# Predictions of a model fitted to DFT for known or invented materials (not calculations)

compound, space group, system, method, remark, result
RbCaF3 (100) [Pm-3m]/CdZnTe2 (100) [P-4m2] [zincblende (110)] junction, -, -, ML-r²SCAN+rVV10 with HSE06 band edges, -, valence band offset E_v(film) − E_v(substrate) -4.41 eV
"InP0.5As0.5/In0.75Ga0.25As0.8125P0.1875 heterojunction, pseudomorphic on InP(001)", -, -, ML-HSE06+SOC, this method failed a lab check, conduction band offset E_c(second layer) − E_c(first layer) -0.10 eV
"Si0.8125Ge0.0625Sn0.125/ZnTe0.6875S0.3125 heterojunction, pseudomorphic on InP(001)", -, -, ML-HSE06+SOC, this method failed a lab check, valence band offset E_v(first layer) − E_v(second layer) 0.45 eV
TiGa3Si6C6N4, P-1, -, "ML-r²SCAN+rVV10, quasi-harmonic to first order", -, mean linear thermal expansion coefficient at 300 K from r2SCAN 3.2 ppm/°C
V4SnPtO14, Cc, -, ML-HSE06, -, enthalpy of formation -1.95 eV/atom
"AgTaO3/Y0.5La0.5ScO3 heterojunction, pseudomorphic on KTaO3(001)", -, -, an ML model of a dielectric-dependent hybrid+SOC, this method failed a lab check, conduction band offset E_c(second layer) − E_c(first layer) 2.47 eV
Mg (0001) [P6_3/mmc]/AlGaN2 (100) [Pmc2_1] [wurtzite (11-20)] junction, -, -, ML-r²SCAN+rVV10, this method failed a lab check, interface separation energy 1.70 J/m²
Ca2ErAl3HfSi2O14, C2, -, ML-HSE06, -, ε_inf 3.07
Cu4ZrSe4, I-42m, -, ML-r2SCAN, -, enthalpy of formation -0.61 eV/atom
Hf3Fe3Co7Ge4, I4/mmm, -, ML-PBEsol+SOC, -, resistivity ρ at 300 K 53 uOhm cm
ErSb on GaN(10-10), -, -, ML-r²SCAN with HSE06 band edges, this method failed a lab check; 4f levels left out, barrier height Φ_Bn 0.81 eV
VOI3, P-42_1m, -, ML-r²SCAN and r²SCAN+rVV10, -, ε_inf 6.46
AuIn2 (111) contact to ML HfS2, -, -, ML-r²SCAN+rVV10, -, work per unit area to rigidly separate the interface 0.50 J/m²
Co2FeGa, Pmn2_1, (010) surface, ML-r2SCAN, -, specific surface energy 2.01 J/m²
Te0.69Sc0.31O1.845 glass, -, -, ML-r²SCAN+rVV10, a learned potential made the glass, E 53 GPa
TlCuSbSe3, P1, -, ML-HSE06, -, predicted energy gap 0.76 eV